# Properties predicted by machine learning (not simulated directly)

Calculations on C12H8Cu2N4S3 in P2/c with ML-HSE06 yield an estimated energy gap of 2.3 eV.
Calculations on YScS2Se2 in P2_1 with ML-HSE06 yield an estimated energy gap of 1.5 eV.